Learned estimates of DFT results for possibly hypothetical materials (not calculations).

Ca2Ni(BO3)2 [R-3m] by ML-r2SCAN => conduction-band effective mass 7.9 m_e
O14 Rb2 Te2 U3 [P$\bar{1}$] by ML-r2SCAN => conduction-band effective mass 43 m_e
As2 In3 Mo1 Nb3 O25 W3 [P$\bar{3}$1c] by ML-r2SCAN => conduction-band effective mass 2.05 m_e
C$_8$H$_{17}$NO$_8$ [P$\bar{1}$] by ML-r2SCAN+rVV10 => conduction-band effective mass 9.3 m_e
Au3 Cr6 K2 O24 Rb1 [P$\bar{6}$m2] by ML-r2SCAN+U => conduction-band effective mass 9.1 m_e
Bi2 Ca1 Na6 O10 Sr1 [I$\bar{4}$2d] by ML-r2SCAN+rVV10 => conduction-band effective mass 0.49 m_e
C14F6N4O7 [P21] by ML-r2SCAN+rVV10 => conduction-band effective mass 9.1 m_e
Ga1 Nb1 O5 Sb1 [C2/c] by ML-r2SCAN+rVV10 => conduction-band effective mass 1.92 m_e
CdAlAsSe [P1] by ML-HSE06 with spin-orbit coupling where it matters, over all directions => conduction-band effective mass 0.152 m_e
K1 O5 Ti1 U1 [C2/c] by ML-r2SCAN+U => conduction-band effective mass 3.9 m_e
Cd1 Mg2 S1 Se2 [P$\bar{1}$] by ML-r2SCAN => conduction-band effective mass 0.234 m_e
F12 S1 Se2 [P2$_1$2$_1$2$_1$] by ML-r2SCAN+rVV10 => conduction-band effective mass 5.8 m_e
Cd1 Cu1 Ge1 O4 [P4$_1$22], carriers: electrons by ML-HSE06 with spin-orbit coupling where it matters => conduction-band effective mass 3.2 m_e
pentahydrite (MgSO$_4$·5H$_2$O) by ML-r2SCAN+rVV10 => conduction-band effective mass 0.52 m_e
Ba1 S4 Si1 Sn1 [P2$_1$/m] by ML-r2SCAN => conduction-band effective mass 0.73 m_e
Cl8 Li5 Pa1 [Cmmm] by ML-r2SCAN+U => conduction-band effective mass 7.1 m_e
As8 Ba6 Cs9 K6 Rb3 Sb2 [P3m1] by ML-r2SCAN+rVV10 => conduction-band effective mass 0.33 m_e
Cl4 Sr1 Zn1 [P2$_1$/c] by ML-r2SCAN => conduction-band effective mass 0.46 m_e
Ca3 Sb3 Y1 [Ima2] by ML-r2SCAN+rVV10 => conduction-band effective mass 0.58 m_e
F7 Tc1 [P$\bar{1}$] by ML-r2SCAN+rVV10 => conduction-band effective mass 13.9 m_e
C$_7$H$_{14}$CdN$_2$O$_{11}$P$_2$ [P$\bar{1}$] by ML-r2SCAN+rVV10 => conduction-band effective mass 10.9 m_e
Ba3 O15 Ra2 Ta4 [P$\bar{3}$m1] by ML-r2SCAN => conduction-band effective mass 1.06 m_e
CuInW2O8 [C2/c] by ML-r2SCAN => conduction-band effective mass 1.91 m_e
SrBi4S7 [Cm] by ML-r2SCAN => conduction-band effective mass 0.32 m_e